Predictions of a model fitted to DFT

When ZnCr₂CoSb₂O₈ [P2₁, #4] is calculated with ML-r2SCAN+U, the estimated minimum direct band gap is 2.01 eV. We ran ML-hybrid DFT (HSE06) on Co₃As₂P₅S₁₅ [I2₁3, #199] and found that its estimated minimum direct band gap is 2.51 eV.